Estimated by a model fitted to DFT

Formula; Theory; Remark; Interface separation energy [J/m^2]
P63/mmc Cd(10-11) on P6/mmm BaAg5(11-21); surrogate r²SCAN+rVV10; -; 1.73
tungsten mononitride (10-10)/magnesium aluminate (100) junction; surrogate r²SCAN+rVV10; this method failed a lab check: work of separation; 1.17